Machine-learning estimates, not calculations

Cu6Sn5(100) on BeTe(110) / surrogate r²SCAN+rVV10 (remark: this method failed a lab check: work of separation) / ideal work of separation 0.6 J/m^2
NiCl2(0001) on Ba4Ta2O9(10-10) / surrogate r²SCAN+rVV10 / ideal work of separation 0.3 J/m^2
YPtSb(110) on hexagonal BN(0001) / surrogate r²SCAN+rVV10 / ideal work of separation 0.4 J/m^2
cubic La(100) on VB(010) / surrogate r²SCAN+rVV10 / ideal work of separation 2.8 J/m^2
Ca(111) coating on Fe2P-type Pd2Si(11−21) / surrogate r²SCAN+rVV10 (remark: this method has passed no lab check, and failed one on pairs that react) / ideal work of separation 2.4 J/m^2
NiGe(101) on NbAu2(10-11) / surrogate r²SCAN+rVV10 / ideal work of separation 2.9 J/m^2
Co2B(101) on Mo3Ga(100) / surrogate r²SCAN+rVV10 / ideal work of separation 4.5 J/m^2
Pnma BiCuS2(001) on P-3m1 AgScSe2(10-12) / surrogate r²SCAN+rVV10 / ideal work of separation 0.5 J/m^2
cubic NbN(100) on Cu3TaSe4(110) / surrogate r²SCAN+rVV10 (remark: this method failed a lab check: work of separation) / ideal work of separation 0.9 J/m^2
Pm-3m SmRh(100) on Pm-3m BaSnO3(110) / surrogate r²SCAN+rVV10 (remark: this method failed a lab check: work of separation) / ideal work of separation 3.1 J/m^2
Pnnm NiSb2(010) on Pm-3n Nb3Te(110) / surrogate r²SCAN+rVV10 / ideal work of separation 3 J/m^2
LiPb(11-20) on MgI2(0001) / surrogate r²SCAN+rVV10 (remark: this method failed a lab check: work of separation) / ideal work of separation 0.2 J/m^2
Fm-3m ThGe(100) on Pm-3m CsAu(110) / surrogate r²SCAN+rVV10 (remark: this method failed a lab check: work of separation) / ideal work of separation 0.9 J/m^2
P-3m1 NiTe2(0001) on C2/c Bi2Ti4O11(201) / surrogate r²SCAN+rVV10 (remark: this method failed a lab check: work of separation) / ideal work of separation 0.3 J/m^2
V3Sb(110) on rhombohedral GeTe(11-20) / surrogate r²SCAN+rVV10 (remark: this method failed a lab check: work of separation) / ideal work of separation 3.7 J/m^2
Pa-3 CoS2(100) on Pm-3m Ba3SnO(110) / surrogate r²SCAN+rVV10 / ideal work of separation 1.4 J/m^2
GdAlO3(100) on Gd2O3(110) / surrogate r²SCAN+rVV10 / ideal work of separation 1.2 J/m^2
Na(110) coating on Y-terminated aluminium diboride-type YB2(0001) / surrogate r²SCAN+rVV10 (remark: this method has passed no lab check, and failed one on pairs that react) / ideal work of separation 0.9 J/m^2
rhombohedral Ga2O3(10-11) on GaF3(01-12) / surrogate r²SCAN+rVV10 / ideal work of separation 1.2 J/m^2
Ti(0001) on cubic HfO2(111) / surrogate r²SCAN+rVV10 (remark: this method failed a lab check: work of separation) / ideal work of separation 2.5 J/m^2
YSi(001) on LiCoO2(0001) / surrogate r²SCAN+rVV10 (remark: this method failed a lab check: work of separation) / ideal work of separation 1.1 J/m^2
Zr3Te(101) on Sc2C(0001) / surrogate r²SCAN+rVV10 / ideal work of separation 2.2 J/m^2
Nb5Ge3(211) on Ta(110) / surrogate r²SCAN+rVV10 / ideal work of separation 4.1 J/m^2
Mo2C(111) on ZnAl2S4(100) / surrogate r²SCAN+rVV10 (remark: this method failed a lab check: work of separation) / ideal work of separation 2.2 J/m^2